Crystal, Functional, Schottky barrier height for electrons [eV]
Bi(0001) on Ti-ended CaTiO3(010) (orthorhombic perovskite structure), ML-r2SCAN+rVV10 with HSE06 band edges, 0.79